ZrRu2/InAlP2(110) Schottky contact; ML-r2SCAN; interface energy 0.2 J m⁻²
Y2ScFeGe3Ru2 (P1, #1); ML-r2SCAN; B_0 120 GPa
Au(100)/Bi2Se3 monolayer junction; ML-r2SCAN+rVV10; unrelaxed work of separation W_sep 0.8 J m⁻²
ThZr2BeV4C5 (P-6m2, #187); ML-r2SCAN; formation enthalpy -0.6 eV atom⁻¹
Ni8Si2P(40-1) surface (C2/m, #12); ML-RPBE; N adsorption energy (RPBE) 0.1 eV
Ba2FeWO6 (R-3m, #166), neutral W vacancy (V_W), tungsten chemical potential at its upper limit; ML-r2SCAN+U; energy of formation 6.1 eV
OsVSi (I4mm); ML-r2SCAN+rVV10; B_0 274 GPa
Al2(CO2)3 (R-3c), N on O's site; ML-HSE06 (remark: further charges may be stable); transition level ε(0/-) measured from the VBM 2.4 eV
Cr9(PO4)8 (P-1, #2), neutral Cr vacancy (V_Cr), chromium chemical potential at its upper limit; ML-r2SCAN+U; energy of formation 1.1 eV
strontium magnesium molybdenum oxide (I4/m, #87), Sr-on-Mg antisite defect (Sr_Mg); ML-HSE06 (remark: further charges may be stable); transition level ε(+/0) measured from the VBM 0.9 eV
NbTa on amorphous HfSiO4; ML-r2SCAN (remark: a learned potential made the glass; this method failed a lab check); gate electrode EWF 4.1 eV
LiMg2AlO4 (Cmmm, #65), pair of Al_Li and Li_Al antisite defects, charge: 0; ML-r2SCAN; E_f (close antisite pair) 2.2 eV
SrF2(110)/InSb(110) interface; ML-r2SCAN+rVV10 with HSE06 band edges; VBO (SrF2 − InSb) -5.6 eV
KNbO3/BaxPb1−xHfO3 (x = 0.5) (substrate: GdScO3(001)); an ML model of a dielectric-dependent hybrid + spin-orbit coupling (remark: this method failed a lab check); CBO (Ba0.5Pb0.5HfO3 − KNbO3) 1.6 eV
CoMnP2O7 (P1, #1); ML-r2SCAN+U; effective mass (holes) 14 m_e
InP(110)/PdS2(001); ML-r2SCAN+rVV10 (remark: this method failed a lab check); work per unit area to separate the interface into two free surfaces 0.4 J m⁻²
MgCu4Te (Amm2, #38); ML-HSE06; estimated band-gap energy 0.0 eV
amorphous BexSr1−xO (x = 0.7)/4H-SiC; ML-r2SCAN with hybrid band edges (remark: a learned potential made the glass; this method failed a lab check); CBO (Be0.7Sr0.3O1 relative to 4H-SiC) 0.8 eV
Ge/In0.1875Ga0.8125As on AlAs0.9375Sb0.0625(001); ML-HSE06 + spin-orbit coupling (remark: this method failed a lab check); VBO (Ge − In0.1875Ga0.8125As) 0.5 eV
a-(HfO2)0.83(TiO2)0.11(SrO)0.06; ML-r2SCAN+rVV10 (remark: a learned potential made the glass); density 8.6 g/cc
Sb16As8P7N (Cm, #8); ML-HSE06; estimated band-gap energy 0.0 eV
ordered K2Ti0.5Zr0.5F6 (P1, #1); ML-r2SCAN; estimated band-gap energy 4.9 eV
BaTaOAs2 (P3m1, #156); ML-r2SCAN; Drude plasma frequency 3.0 eV
tellurium(IV) fluoride (C2/c, #15); ML-HSE06; estimated band-gap energy 5.8 eV